Estimates from a network trained on simulations for real and hypothetical materials.

With ML-DFT (r2SCAN), we obtain for ordered Rb1.5Li0.5MoO4 (#164) a vibrational Helmholtz energy A_vib at 100 K of 52.1 meV atom⁻¹.
Calculations on LaRh3GeB (#63) with ML-DFT (r2SCAN) yield a DOS at the Fermi level of 0.275 per eV per atom.